Estimated by a model fitted to DFT

monoclinic hafnia (P2₁/c), C diffusing interstitially, 2+ charge state
functional: ML-estimated r2SCAN
migration barrier: 1.36 eV

SiC (F-43m), As migration by the vacancy mechanism, 3C, on Si's site, paired with a vacancy of Si, charge -1
functional: surrogate HSE06
migration barrier: 4.17 eV